{"formula": "Ca₂LaSc", "sg": "P4mm, no. 99", "xc": "ML-r2SCAN meta-GGA", "ħω_p [eV]": 1.83}
{"formula": "Chevrel phase Mo₆NaS₈", "xc": "ML-r2SCAN meta-GGA", "ħω_p [eV]": 1.47}
{"formula": "B₃HfLi", "sg": "Cmcm, no. 63", "xc": "ML-r2SCAN meta-GGA", "ħω_p [eV]": 4.26}
{"formula": "Nb₇Zn₆", "sg": "R3̄m, no. 166", "xc": "ML-r2SCAN meta-GGA", "ħω_p [eV]": 2.53}
{"formula": "Cu₅NbNi₆", "sg": "Cmmm, no. 65", "xc": "ML-r2SCAN meta-GGA", "ħω_p [eV]": 3.61}
{"formula": "niobium hemicarbide (Nb₂C)", "sg": "P4₂/mnm, no. 136", "xc": "ML-r2SCAN meta-GGA", "ħω_p [eV]": 3.39}
{"formula": "AgPdSr₃", "sg": "Cmcm, no. 63", "xc": "ML-r2SCAN meta-GGA", "ħω_p [eV]": 3.33}
{"formula": "Fe₂MgPd₂", "sg": "I4/mmm, no. 139", "xc": "ML-r2SCAN meta-GGA", "ħω_p [eV]": 5.77}
{"formula": "Al₅Ni₂Zr", "sg": "I4/mmm, no. 139", "xc": "ML-r2SCAN meta-GGA", "ħω_p [eV]": 4.12}
{"formula": "K20In5Pd4C6S5", "sg": "P3m1", "xc": "ML-r2SCAN meta-GGA", "ħω_p [eV]": 1.55}
{"formula": "RhTi₂V₃", "sg": "P4/mmm, no. 123", "xc": "ML-r2SCAN meta-GGA", "ħω_p [eV]": 3.44}
{"formula": "Ag₂AuCu", "sg": "I4/mmm, no. 139", "xc": "ML-r2SCAN meta-GGA", "ħω_p [eV]": 8.43}
{"formula": "Al₃₉La₁₃N₆Sb₂", "sg": "R3̄m, no. 166", "xc": "ML-r2SCAN meta-GGA", "ħω_p [eV]": 2.47}
{"formula": "Au₈Sb₂Sn", "sg": "P1̄, no. 2", "xc": "ML-r2SCAN meta-GGA", "ħω_p [eV]": 4.93}
{"formula": "Ga₃Sr₂Zn₆", "sg": "Pmn2₁, no. 31", "xc": "ML-r2SCAN meta-GGA", "ħω_p [eV]": 3.78}
{"formula": "ordered K₀.₅Na₀.₅Au₂", "sg": "F4̄3m, no. 216", "xc": "ML-r2SCAN meta-GGA", "ħω_p [eV]": 5.21}
{"formula": "Ag₇Cd₅Mg", "sg": "Imm2, no. 44", "xc": "ML-r2SCAN meta-GGA", "ħω_p [eV]": 6.18}
{"formula": "EuInNa₂Sb₂", "sg": "Pmc2₁, no. 26", "xc": "ML-r2SCAN+rVV10", "ħω_p [eV]": 0.38}
{"formula": "Ni₄ScZn", "sg": "P3̄m1, no. 164", "xc": "ML-r2SCAN meta-GGA", "ħω_p [eV]": 3.59}
{"formula": "Al₂Ca₃Sn₃", "sg": "Cmcm, no. 63", "xc": "ML-r2SCAN meta-GGA", "ħω_p [eV]": 1.88}
{"formula": "N₂SbSr₄", "sg": "I4̄2d, no. 122", "xc": "ML-r2SCAN+rVV10", "ħω_p [eV]": 1.67}
{"formula": "NbPdSi", "sg": "Pnma, no. 62", "xc": "ML-r2SCAN meta-GGA", "ħω_p [eV]": 2.72}
{"formula": "Ca₈Pd₂Rh", "sg": "Cm, no. 8", "xc": "ML-r2SCAN meta-GGA", "ħω_p [eV]": 2.45}
{"formula": "Ca2Ni4SnSi", "sg": "P-3m1", "xc": "ML-r2SCAN meta-GGA", "ħω_p [eV]": 5.35}
{"formula": "AlHfRu₂", "sg": "P4/mmm, no. 123", "xc": "ML-r2SCAN meta-GGA", "ħω_p [eV]": 5.25}
{"formula": "CaRu2Zn", "sg": "P4/mmm", "xc": "ML-r2SCAN meta-GGA", "ħω_p [eV]": 4.64}
{"formula": "MnPt₉Ta₂", "sg": "P4/mmm, no. 123", "xc": "ML-r2SCAN meta-GGA", "ħω_p [eV]": 2.19}
{"formula": "AlPt₂W", "sg": "P4/mmm, no. 123", "xc": "ML-r2SCAN meta-GGA", "ħω_p [eV]": 5.51}
{"formula": "Al₂Cu₃Zn₂", "sg": "R3̄m, no. 166", "xc": "ML-r2SCAN meta-GGA", "ħω_p [eV]": 7.62}
{"formula": "Ba₂Sb₂Y", "sg": "Ibam, no. 72", "xc": "ML-r2SCAN+rVV10", "ħω_p [eV]": 1.49}
{"formula": "YbMg4Nb6Ge2", "sg": "P6/mmm", "xc": "ML-r2SCAN meta-GGA", "ħω_p [eV]": 2.85}
{"formula": "Y2ScNi3", "sg": "P-3m1", "xc": "ML-r2SCAN meta-GGA", "ħω_p [eV]": 5.16}